Mg0.96Sn0.04 has an ML-estimated modulus of rigidity of approximately 20.0 GPa.

As discussed, the ML-estimated rigidity of Cd3Sb1.99Te0.01 is 11.3 GPa.